# Predictions of a model fitted to DFT for real and hypothetical materials

With ML-r²SCAN, we obtain for melt-quenched amorphous Si0.3P0.7 (remark: a learned potential made the glass) an E_form of -0.03 eV per atom.
Calculations on interstitial H in SrNb8O14 [Pbam] with an ML model of the study of a defect (r2SCAN, against HSE06's band edges) (remark: further charges may be stable) yield an E_f(defect) at EF = (EV + EC)/2 for the most favorable chemical potentials of -0.04 eV.